Estimates, from a fitted model

ML-estimated highest optical mode frequency [cm⁻¹]:
K₂PdN₂ is 1064
KCsO is 285
Mn₃Zn₂PdO₁₀ is 672
Ca₀.₂₄Sr₂.₇₆SbN is 318
Tl2NiS4 is 411
C6I4O2 is 1817
HoSbO₄ is 769
Sr₂CoMoS₆ is 438